Estimated by a model fitted to DFT

Within ML-predicted HSE06, interstitial O in the first coordination shell of the Fe-on-Hf substitution in monoclinic HfO2 (remark: shallow levels aren't counted) is found to have a E_C − ε(+1/0) of 4.65 eV. The 1NN complex of interstitial Mn with Sc substituting for Al in wurtzite AlN was studied in ML-estimated HSE06 (remark: shallow levels aren't counted), where its transition level below conduction band (+3/+2) equals 4.94 eV. Within surrogate HSE06, an As atom occupying an Al site paired with As substituting for O in sapphire (Al2O3) is found to have a binding energy (attraction positive) for As_Al(+2) + As_O(0) → As_Al–As_O(+2) of 1.37 eV. Within estimated HSE06, a sodium atom at an interstitial site beside a Sn_Ga substitution in wurtzite GaN is found to have a binding energy associated with Sn_Ga(+1) + Na_i(+1) + 2 e⁻ → Sn_Ga–Na_i(0) of -0.21 eV. The +2 state of S on the O site paired with a O vacancy in ZrO2 (tetragonal) was studied in ML-r2SCAN, where its migration barrier equals 1.58 eV. Within ML-estimated HSE06, the nearest-neighbour configuration of a vacant Si site and Ca on the Si sublattice in 4H-SiC (remark: shallow levels aren't counted) is found to have a 0/-1 thermodynamic level below the CBM of 1.57 eV. Within surrogate HSE06, the first-neighbour pair formed by the C_i defect and Al occupying one Mg site in MgO (space group Fm-3m) (remark: shallow levels aren't counted) is found to have a +5/+3 ionization level above the VBM of 1.07 eV. Within estimated r2SCAN, interstitial S with charge 0 in Cu2O (space group Pn-3m) (cuprite) is found to have a migration barrier of 0.51 eV. Re_Ga–V_Ga pair carrying total charge -2 in Ga2O3 (β-phase) was studied in surrogate HSE06, where its activation energy for migration equals 2.89 eV. Substitutional Nb on the Ga site directly beside an empty Zn lattice site in InGaZnO4 (space group P2/m) (an ordered alloy) was studied in ML-HSE06, where its binding energy for Nb_Ga(+2) + v_Zn(-2) → Nb_Ga–v_Zn(0) equals 1.8 eV. Within ML-predicted r2SCAN, interstitial Nb, q = +1 in fluorite CaF2 is found to have a hopping barrier for long-range diffusion of 1.69 eV. Within surrogate HSE06, a nearest-neighbor pair of substitutional F on the As sublattice and substitutional Br on the As sublattice in cubic GaAs is found to have a binding energy of the neutral pair of 1.31 eV. Within ML-estimated r2SCAN, the +1 state of Ta(i) in Hf0.5Zr0.5O2 in hafnia's polar orthorhombic form, with Hf and Zr in alternate (001) planes is found to have a migration barrier of 2.2 eV. Sc on Si's site next to interstitial Li in α-quartz SiO2 was studied in ML-predicted HSE06 (remark: shallow levels aren't counted), where its position of the 0/-2 level above the VBM equals 7.45 eV. The Na_Ge substitutional defect paired with a single Se atom replacing O at nearest-neighbour distance in α-quartz GeO2 was studied in estimated HSE06, where its association energy for Na_Ge(-2) + Se_O(0) → Na_Ge–Se_O(-2) equals 2.02 eV.